Estimated by a model fitted to DFT

Compound & Space group & System & Functional & Remark & Result \\
\hline
monoclinic hafnium(IV) oxide & - & nearest-neighbor Si_Hf–As_O pair & ML-predicted HSE06 & shallow levels aren't counted & E_CBM - E(+3/+5) 3.98 eV \\
h-boron nitride & P6₃/mmc & nearest-neighbor Bᵢ–Ge_B pair & ML-predicted HSE06 & shallow levels aren't counted & E_CBM - E(-1/0) 0.78 eV \\
diamond-cubic germanium & - & nearest-neighbor Zn_Ge–In_Ge pair & surrogate HSE06 & shallow levels aren't counted & E_CBM - E(-2/-1) 0.42 eV \\
rutile GeO2 & P42/mnm & interstitial Cl next to interstitial Cu & estimated HSE06 & shallow levels aren't counted & E_CBM - E(0/+2) 1.14 eV \\
3C-carborundum & - & nearest-neighbor Fᵢ–Cuᵢ pair & estimated HSE06 & shallow levels aren't counted & E_CBM - E(0/+2) 1.86 eV \\